amorphous Zr₀.₆V₀.₄O₂.₂–InP interface by ML-r2SCAN with hybrid band edges (remark: a learned potential made the glass; this method failed a lab check) → electron barrier 1.41 eV
amorphous Tm₀.₈Y₀.₂O₁.₅–4H-SiC interface by ML-r2SCAN with hybrid band edges (remark: a learned potential made the glass; this method failed a lab check; 4f levels left out) → electron barrier -0.06 eV
amorphous Si₀.₇Al₀.₃O₁.₁₃Tb₀.₄₈–single-layer MoSe₂ interface by ML-r2SCAN with hybrid band edges (remark: a learned potential made the glass; this method failed a lab check; 4f levels left out) → electron barrier 2.35 eV
amorphous Ta0.9Si0.1O2.45 on monolayer WS2 by ML-r2SCAN with hybrid band edges (remark: a learned potential made the glass; this method failed a lab check) → electron barrier 0.66 eV
amorphous Sc₀.₈Ta₀.₂O₁.₇–Si interface by ML-r2SCAN with hybrid band edges (remark: a learned potential made the glass; this method failed a lab check) → electron barrier 1.31 eV
amorphous Ga2O3 on 4H-SiC by ML-r2SCAN with hybrid band edges (remark: a learned potential made the glass; this method failed a lab check) → electron barrier -1.06 eV
amorphous Y₀.₉Ga₀.₁O₁.₅–GaAs interface by ML-r2SCAN with hybrid band edges (remark: a learned potential made the glass; this method failed a lab check) → electron barrier 1.64 eV
amorphous Si₀.₉Al₀.₁O₀.₄₃N₁.₀₁–4H-SiC interface by ML-r2SCAN with hybrid band edges (remark: a learned potential made the glass; this method failed a lab check) → electron barrier 1.76 eV
amorphous Si₀.₉Sc₀.₁O₀.₄₃N₁.₀₁–GaAs interface by ML-r2SCAN with hybrid band edges (remark: a learned potential made the glass; this method failed a lab check) → electron barrier 2.41 eV
amorphous Zr₀.₆La₀.₄O₁.₈–single-layer MoTe₂ interface by ML-r2SCAN with hybrid band edges (remark: a learned potential made the glass; this method failed a lab check) → electron barrier 2.42 eV
amorphous CaSiO₃–single-layer WSe₂ interface by ML-r2SCAN with hybrid band edges (remark: a learned potential made the glass; this method failed a lab check) → electron barrier 2.51 eV
amorphous Bi2O3 on monolayer WSe2 by ML-r2SCAN with hybrid band edges (remark: a learned potential made the glass; this method failed a lab check) → electron barrier 0.37 eV